Formula	Space group	System	Method	Remark	Result
Mg4CdS5	I-4m2	Cd on S's site	ML-r2SCAN with HSE06 band edges	further charges may be stable	transition level above valence band (+1/0) 2.5 eV
Cd0.6875Zn0.3125Se/Zn0.1875Cd0.3125Mg0.5Se heterostructure, pseudomorphic on InP(001)	-	-	ML-HSE06 + SOC	this method failed a lab check	electron barrier from the first layer into the second 0.5 eV
amorphous Ge64Fe22Zr8Si6 oxide	-	-	ML-r2SCAN+rVV10	a learned potential made the glass	Young's modulus 55 GPa
HHfMnO4	P1, No. 1	-	ML-HSE06	-	predicted band gap 2.9 eV
Li8P2S	Immm	-	ML-r2SCAN+rVV10	without LO-TO splitting	top optical phonon 515 cm-1
MoC(10−11)–Bi(0001) interface	-	-	ML-r2SCAN+rVV10	this method failed a lab check	work of separation 1.3 J/m²
amorphous germanium-silicon-tellurium-selenium (22 at.% Ge, 8 at.% Si, 52 at.% Te and 18 at.% Se)	-	-	ML-r²SCAN	a learned potential made the glass	static dielectric constant 17
Hf(0001)/SnF3(100) contact	-	-	ML-r2SCAN+rVV10 with HSE06 band edges	this method failed a lab check	electron barrier 0.9 eV
Ca2BiO2(AsO4)	Cmc21	Li on Ca's site, in the growth that favours it most	ML-r2SCAN with HSE06 band edges	further charges may be stable	formation energy with Fermi level in mid gap 0.2 eV
GeK3LiO4	Pbca, No. 61	-	ML-r2SCANh	without LO-TO splitting	top optical phonon 802 cm-1
Si-ended Ti3SiC2(0001)–Os(0001) interface	-	-	ML-r2SCAN+rVV10	this method failed a lab check	work of separation 4.7 J/m²
amorphous Zn15.8Si9.6W8.5Mg2.9O63.2	-	-	ML-r2SCAN+rVV10	a learned potential made the glass	formation energy -2.3 eV/atom